crystal  symmetry  case  theory  remark  result
CrV3N4  Ibam, No. 72  -  ML-PBEsol  -  G 229 GPa
Al3Co3Ag6Se4S8  I-4, No. 82  -  ML-r2SCAN  -  hole effective mass mh* 1.79 m_0
Sc2(SeO4)3  R-3, No. 148  -  ML-r2SCAN  -  direction-averaged coefficient of linear thermal expansion (CLTE) at 300 K 7.7 ppm/°C
monolayer InSe on Sb(0001)  -  -  ML-r2SCAN+rVV10  -  unrelaxed separation energy per unit area 0.23 J/m^2
Mg3Al3N5  P-1, No. 2  at T = 300 K  ML-r2SCAN  -  isotopically pure lattice thermal conductivity 10.6 W/m-K
TaMoReS6 (101)  P1, No. 1  -  ML-r2SCAN+rVV10  -  surface energy 0.83 J/m^2
Mn2VO3(PO4)  Cm, No. 8  -  ML-r2SCAN+U  without LO-TO splitting  highest phonon wavenumber at q = 0 (without LO–TO splitting) 1052 1/cm
RaSr2MgSi2O8  P-3m1, No. 164  -  ML-DD-r2SCANH  -  estimated band gap 8.34 eV